# Machine-learning estimates (not calculations)

InxGa1−xP (x = 0.75)/HgxMg1−xSe (x = 0.375) heterostructure on a (110) InP substrate by ML-HSE06 + spin-orbit coupling (remark: this method failed a lab check) => conduction band lineup (Hg0.375Mg0.625Se measured from In0.75Ga0.25P) -0.09 eV
AlAs0.1875Sb0.8125/In0.6875Al0.3125As0.75Sb0.25 on GaSb(001) by ML-HSE06 + spin-orbit coupling (remark: this method failed a lab check) => conduction band lineup (In0.6875Al0.3125As0.75Sb0.25 measured from AlAs0.1875Sb0.8125) -0.85 eV
Hg0.625Cd0.375Te/Hg0.625Cd0.375S0.0625Te0.9375 on CdTe(110) by ML-HSE06 + spin-orbit coupling (remark: this method failed a lab check) => conduction band lineup (Hg0.625Cd0.375S0.0625Te0.9375 measured from Hg0.625Cd0.375Te) -0.09 eV
Al0.3125Ga0.6875N/Cd0.0625Zn0.9375O on ZnO(0001) by ML-HSE06 + spin-orbit coupling (remark: this method failed a lab check) => conduction band lineup (Cd0.0625Zn0.9375O measured from Al0.3125Ga0.6875N) -0.84 eV
InxGa1−xAs (x = 0.3125)/InxAl1−xAs (x = 0.125) heterostructure on a (110) Hg0.25Cd0.75S0.4375Se0.5625 substrate by ML-HSE06 + spin-orbit coupling (remark: this method failed a lab check) => conduction band lineup (In0.125Al0.875As measured from In0.3125Ga0.6875As) 0.90 eV
GaAs1−xSbx (x = 0.875)/In0.5625Ga0.4375As0.3125Sb0.6875 heterostructure on a (001) GaSb substrate by ML-HSE06 + spin-orbit coupling (remark: this method failed a lab check) => conduction band lineup (In0.5625Ga0.4375As0.3125Sb0.6875 measured from GaAs0.125Sb0.875) -0.26 eV
ZnS1−xTex (x = 0.75)/MgSe heterostructure on a (001) GaAs substrate by ML-HSE06 + spin-orbit coupling (remark: this method failed a lab check) => conduction band lineup (MgSe measured from ZnS0.25Te0.75) -0.06 eV
GaAs1−xPx (x = 0.1875)/AlP1−xSbx (x = 0.1875) heterostructure on a (001) GaAs substrate by ML-HSE06 + spin-orbit coupling (remark: this method failed a lab check) => conduction band lineup (AlP0.8125Sb0.1875 measured from GaAs0.8125P0.1875) -0.31 eV